# ML estimates for possibly hypothetical materials (not first-principles results)

Compound & Space group & System & Functional & Remark & Result \\
\hline
amorphous Ge26Te37S37 & - & - & ML-r2SCAN with HSE06's shift & a learned potential made the glass; this method failed a lab check & predicted Tauc gap 0.93 eV \\
trigonal Mo3 S2 Se4 & P3m1, no. 156 & neutral S-site vacancy, sulfur-rich environment & ML-r2SCAN+rVV10 & - & defect formation enthalpy ΔHf 3.42 eV \\
scandium in hexagonal close-packed cobalt at 600 K & - & - & ML-r²SCAN & - & grain boundary segregation free energy -0.70 eV \\
copper containing dissolved magnesium at 600 kelvin & - & - & ML-r²SCAN & - & grain boundary segregation free energy -0.46 eV \\
rhombohedral As1 Ga8 N1 Sb6 & R32, no. 155 & interstitial N (Nᵢ) diffusion, path: the easiest & ML-r2SCAN on a learned potential's paths & - & activation energy for migration 1.38 eV \\
ReI3 & P21/m & I vacancy & ML-r2SCAN+rVV10 with HSE06 band edges & further charges may be stable & ε(+/0) − Ev 0.51 eV \\
orthorhombic Au2 Ga1 Sr4 & Pnnm, no. 58 & - & ML-r²SCAN & - & Drude plasma energy ħΩ_p 2.13 eV \\
orthorhombic Ag4 Ce3 Sn4 & Immm, no. 71 & (001) facet & ML-r²SCAN & - & E_ads(Cl) from r2SCAN -2.63 eV \\
amorphous hafnium aluminum tantalum oxide (Hf₀.₇₆Al₀.₁₄Ta₀.₁O₁.₉₈) & - & - & ML-r2SCAN+rVV10 & a learned potential made the glass & formation energy per atom -3.60 eV/atom \\
Sr15La3Y2P5O15 & P-1 & P vacancy, in the growth that favours it most & ML-r2SCAN with HSE06 band edges & further charges may be stable & E_form (EF at midgap) 0.17 eV \\
CdSe/ZnSe₁₋ₓTeₓ (x = 0.8125) heterostructure on Zn₀.₅₆₂₅Cd₀.₄₃₇₅Te(001) & - & - & ML-HSE06 + spin-orbit coupling & this method failed a lab check & conduction-band offset (ZnSe₀.₁₈₇₅Te₀.₈₁₂₅ minus CdSe) 0.98 eV \\
β-Al0.5In0.25Ga1.25O3/β-Al1.5In0.5O3 on β-Al0.75Ga1.25O3(001) & - & - & an ML model of a dielectric-dependent hybrid + spin-orbit coupling & this method failed a lab check & valence-band offset (β-Al₀.₅In₀.₂₅Ga₁.₂₅O₃ minus β-Al₁.₅In₀.₅O₃) 0.30 eV \\
monoclinic Br4 Zr1 & Pc, no. 7 & - & ML-HSE & - & predicted bandgap 3.95 eV \\
P63/mmc PtSb(10-11) on C2/m MgV2O6(001) & - & - & ML-r2SCAN+rVV10 & this method failed a lab check & work of separation 0.64 J/m^2 \\
interface between RhTe₂ and AlN (000-1) & - & - & ML-r2SCAN with HSE06 band edges & this method failed a lab check & electron barrier height 3.63 eV \\
orthorhombic Ge1 Mn2 N1 Y1 & Cmcm, no. 63 & neutral N-site vacancy, nitrogen-rich environment & ML-r²SCAN & - & defect formation enthalpy ΔHf 3.14 eV \\